Estimates from a network trained on simulations for possibly hypothetical materials:

Q: What does ML-r2SCAN+rVV10 give for Ba2Sr4BiSb2Pd6 [Immm]?
A: The bulk elastic modulus is 51.6 GPa.

Task: estimate the ML-r2SCAN+rVV10 result for bilayer CoIrSe<sub>4</sub> (remark: this method failed a lab check).
Answer: reversible work of separation per unit interface area 0.658 J m⁻²

Task: estimate the ML-r2SCAN result for an Ag<sub>2</sub>Zn<sub>2</sub>Ti<sub>3</sub>(001) slab [C222].
Answer: surface energy σ 1.18 J m⁻²

Task: estimate the ML-r2SCAN result for InIr<sub>2</sub>Ti<sub>2</sub> [P4/mbm].
Answer: shear modulus μ 67 GPa

Task: estimate the ML-r2SCAN+rVV10 with HSE06 band edges result for InS (010) [Pnnm] on top of AgInO<sub>2</sub> (11-20) [R-3m].
Answer: valence band offset (InS relative to AgInO<sub>2</sub>) 0.78 eV

Task: estimate the ML-r2SCAN+rVV10 with HSE06 band edges result for MgAl<sub>2</sub>O<sub>4</sub> (111) [Fd-3m] covered by NbSe<sub>2</sub> (0001) [P6<sub>3</sub>/mmc] (remark: this method failed a lab check).
Answer: φ<sub>Bn</sub> 5.43 eV

Task: estimate the ML-r2SCAN result for an Ir<sub>2</sub>Tc<sub>9</sub>V(100) slab [Cmmm].
Answer: work function Φ 4.83 eV

Task: estimate the ML-r2SCAN result for In<sub>3</sub>Nb<sub>7</sub>Zr<sub>4</sub>N<sub>11</sub> [P4<sub>2</sub>/nnm].
Answer: orientation-averaged linear expansion coefficient α(300 K) 7.4 ppm/K

Q: What does ML-r2SCAN with HSE06 band edges give for Cu3Se2 on AlGaSb2(110) (remark: this method failed a lab check)?
A: The φ<sub>Bn</sub> is 0.57 eV.

Task: estimate the ML-r2SCAN result for an IrV electrode on a-ZrO<sub>2</sub>, with 7 O/nm² at the interface (remark: a learned potential made the glass).
Answer: unrelaxed work of separation 3.39 J m⁻²

Q: What does ML-r2SCAN+rVV10 give for EuCaAsBr [R3m]?
A: The predicted energy band gap is 0.08 eV.

Q: What does ML-r2SCAN give for an amorphous SiO<sub>2</sub>/HfO<sub>2</sub> stack with an oxide layer whose cations are 75% samarium and 25% vanadium (remark: a learned potential made the glass; this method failed a lab check; the HfO2 is largely crystalline)?
A: The ΔV<sub>th</sub> is -0.378 V.

Task: estimate the ML-r2SCAN+rVV10 result for BaMoO<sub>3</sub> (100) [Pm-3m]/BaWO<sub>4</sub> (001) [I4<sub>1</sub>/a] (remark: this method failed a lab check).
Answer: work of separation (WoS) 1.36 J m⁻²

Q: What does ML-r2SCAN give for Y5Ni2Se4 [Pnma]?
A: The shear modulus μ is 41.1 GPa.

Q: What does ML-r2SCAN+rVV10 give for GaKSe<sub>2</sub> [I4/mcm] (remark: without LO-TO splitting)?
A: The maximum zone-center phonon frequency (no LO-TO splitting) is 279 cm-1.

Task: estimate the ML-HSE06 with spin–orbit coupling result for MgS0.4375Se0.4375Te0.125/In0.125Al0.3125Ga0.5625As on GaSb(001) (remark: this method failed a lab check).
Answer: valence band offset (MgS<sub>0.4375</sub>Se<sub>0.4375</sub>Te<sub>0.125</sub> relative to In<sub>0.125</sub>Al<sub>0.3125</sub>Ga<sub>0.5625</sub>As) -1.46 eV

Task: estimate the ML-r2SCAN result for a crystalline AuMo electrode on a-HfO<sub>2</sub>, with 7 O/nm² at the interface (remark: a learned potential made the glass).
Answer: unrelaxed work of separation 2.84 J m⁻²

Q: What does ML-r2SCAN give for a PdTaGe(112) slab [P4/nmm]?
A: The work function Φ is 4.59 eV.

Task: estimate the ML-r2SCAN result for an Al<sub>2</sub>Gd<sub>4</sub>O<sub>9</sub>(100) slab [C2/m].
Answer: DFT-r2SCAN CH<sub>3</sub> adsorption energy 1.32 eV

Task: estimate the ML-r2SCAN result for Ir<sub>6</sub>NiCr [P4/mmm].
Answer: predicted energy band gap 0.00 eV

Task: estimate the ML-HSE06 with spin–orbit coupling result for GaSb<sub>0.9375</sub>As<sub>0.0625</sub>/Hg<sub>0.5</sub>Zn<sub>0.1875</sub>Mg<sub>0.3125</sub>S<sub>0.1875</sub>Se<sub>0.8125</sub> grown on AlAs(001) (remark: this method failed a lab check).
Answer: valence band offset (GaAs<sub>0.0625</sub>Sb<sub>0.9375</sub> relative to Hg<sub>0.5</sub>Zn<sub>0.1875</sub>Mg<sub>0.3125</sub>S<sub>0.1875</sub>Se<sub>0.8125</sub>) 1.57 eV

Q: What does ML-r2SCAN+rVV10 give for P21/m Bi2In4S9(001) on P-42m AgIn5Se8(001) (remark: this method failed a lab check)?
A: The work of separation (WoS) is 0.45 J m⁻².

Task: estimate the ML-r2SCAN result for melt-quenched amorphous SiO<sub>2</sub>–Al<sub>2</sub>O<sub>3</sub>–Sc<sub>2</sub>O<sub>3</sub> (83 mol% SiO<sub>2</sub>, 12.9 mol% Al<sub>2</sub>O<sub>3</sub>, 4.1 mol% Sc<sub>2</sub>O<sub>3</sub>) (remark: a learned potential made the glass).
Answer: formation energy per atom -2.99 eV/atom

Q: What does ML-r2SCAN give for a Pt<sub>4</sub>Si(210) slab [P4/nmm]?
A: The surface energy σ is 1.77 J m⁻².